Surrogate-model predictions

- SiGe, Cr atom at an interstitial site [+3], ordered zinc-blende: ML-predicted HSE06 migration energy 1.21 eV
- GaSb (F-43m), P(i) with charge +1, zinc-blende: ML-estimated HSE06 migration barrier 0.7 eV
- α-CaF2, Al in place of one Ca atom next to interstitial Cl: ML-HSE06 (remark: shallow levels aren't counted) transition level above valence band (+3/+2) 0.43 eV
- germanium, nearest-neighbour configuration of Sb on the Ge sublattice and one Li atom in an interstitial position: ML-estimated HSE06 binding energy evaluated at mid-gap -0.3 eV
- fluorite-type CoSi2, Zr_Si–V_Si complex: surrogate r2SCAN migration barrier 2.21 eV
- wurtzite GaN (P63mc), complex of a tungsten atom occupying a gallium site and an Y_Ga substitution: ML-estimated HSE06 (remark: shallow levels aren't counted) charge transition level (+2/+1) below the conduction band minimum 1.32 eV
- InGaZnO4 (P2/m), Al_In substitution paired with an In vacancy, an ordered alloy: surrogate HSE06 binding energy (positive if they attract) (Al_In(+1) + v_In(0) → Al_In–v_In(+1)) 0.84 eV
- silicon, Ag at a site normally held by Si with Au at a site normally held by Si as its nearest neighbour: ML-HSE06 binding energy (positive if they attract) (Fermi level at mid-gap) 1.72 eV
- 4H-SiC, complex of Au on the Si site and Si on the C site: estimated HSE06 (remark: shallow levels aren't counted) energy of the -1/-2 transition below the conduction band bottom 0.8 eV
- β-Ga2O3, B on Ga's site next to I on O's site: surrogate HSE06 binding energy (positive if they attract) (B_Ga(0) + I_O(+1) → B_Ga–I_O(+1)) 1.07 eV
- zinc-blende CdTe, Ti atom at an interstitial site in charge state 0: ML-estimated r2SCAN diffusion barrier 0.83 eV
- beta-Si3N4, nearest-neighbour configuration of the B-on-Si substitution and Y occupying one Si site: estimated HSE06 binding energy (positive if they attract) (B_Si(0) + Y_Si(0) → B_Si–Y_Si(0)) 1.32 eV